Estimates from a network trained on simulations for known or invented materials (not first-principles results):

Calculations on a-Al₀.₉₅Ti₀.₀₅O₁.₅₂ with ML-HSE (remark: a learned potential made the glass) yield a predicted gap with tail states of 4.61 eV.

Calculations on amorphous Ga16Ge13Se71 with ML-r2SCAN+D3 (remark: a learned potential made the glass) yield a predicted gap without tail states of 1.55 eV.